compound, symmetry, case, functional, defect formation energy [eV]
Cu3Ni, Pmmn, "neutral nickel vacancy defect, Ni-rich conditions", ML-r2SCAN, 1.08
scandium borate (ScBO3), Pnma, "neutral oxygen vacancy defect, O-rich conditions", ML-r2SCAN, 6.47
Ga3Ba3N5, P-1, "neutral nitrogen vacancy defect, N-rich conditions", ML-r2SCAN, 1.97
Ga5Pt3Ho2, Ibam, "neutral gallium vacancy defect, Ga-rich conditions", ML-r2SCAN, 1.53
cadmium metagermanate (CdGeO3), C2/c, "neutral germanium vacancy defect, Ge-rich conditions", ML-r²SCAN+U, 8.72
Rh2BiO5, Pbam, "neutral oxygen vacancy defect, O-rich conditions", ML-r2SCAN, 2.21
H23C22N5, P-3, "neutral nitrogen vacancy defect, N-rich conditions", ML-r2SCAN, 1.70
Pt4In, P4/m, "neutral Pt vacancy, Pt-rich", ML-r2SCAN, 0.54
Ti4ScBa5S15, Cm, "neutral titanium vacancy defect, Ti-rich conditions", ML-r2SCAN, 6.28
CuSe2P3, Imm2, "neutral phosphorus vacancy defect, P-rich conditions", ML-r2SCAN, 0.88
BiYSe3, R3m, "neutral selenium vacancy defect, Se-rich conditions", ML-HSE06+D3, 2.40
Sc2CrAl3, P63/mmc, "neutral Sc vacancy, Sc-rich", ML-r2SCAN, 2.95
In3ZnTi6Sc6, P-1, "neutral indium vacancy defect, In-rich conditions", ML-r2SCAN, 2.99
Al2Ba, P6_3/mmc, "neutral barium vacancy defect, Ba-rich conditions", ML-r2SCAN, 1.63
Au4Sc, P213, "neutral Sc vacancy, Sc-rich", ML-r2SCAN, 3.51
Cd5Zn5I4O24, Pn-3, "neutral oxygen vacancy defect, O-rich conditions", ML-r2SCAN, 1.23
HfYC2, Amm2, "neutral carbon vacancy defect, C-rich conditions", ML-r2SCAN, 1.16
Si2H6BrCuN7, P2_1/c, "neutral nitrogen vacancy defect, N-rich conditions", ML-r²SCAN+rVV10, 0.82
Ga2Pd4FeSc, P4/mmm, "neutral gallium vacancy defect, Ga-rich conditions", ML-r2SCAN, 1.96
TiYB4, Pbam, "neutral titanium vacancy defect, Ti-rich conditions", ML-r2SCAN, 4.80
Ir2Be2Zn, I4/mmm, "neutral Be vacancy, Be-rich", ML-r2SCAN, 1.42
AlIn(VO4)2, C2/m, "neutral O vacancy, O-rich", ML-HSE06, 4.53
V2ScRb3O8, P-3m1, "neutral oxygen vacancy defect, O-rich conditions", ML-r2SCAN, 5.34
TiHfCa2O6, P2_1/c, "neutral oxygen vacancy defect, O-rich conditions", ML-PBE0, 6.52
InBiO2, R-3m, "neutral O vacancy, O-rich", ML-PBEsol, 3.13
W2Fe3Sr5O15, I4/m, "neutral iron vacancy defect, Fe-rich conditions", ML-r²SCAN+U, 2.40
Sc10Al5Si12, Cmm2, "neutral Sc vacancy, Sc-rich", ML-r2SCAN, 2.84
Mg3Rh2, P3m1, "neutral rhodium vacancy defect, Rh-rich conditions", ML-r2SCAN, 1.02
Ta3Li4SbO12, R3, "neutral antimony vacancy defect, Sb-rich conditions", ML-r2SCAN, 11.07
Sb4GeS7, C2, "neutral sulfur vacancy defect, S-rich conditions", ML-HSE06+D3, 1.35
Zr3Mg3Sc, P6_3/m, "neutral scandium vacancy defect, Sc-rich conditions", ML-r2SCAN, 2.19
MgZrPd, P-62m, "neutral Mg vacancy, Mg-rich", ML-r2SCAN, 1.73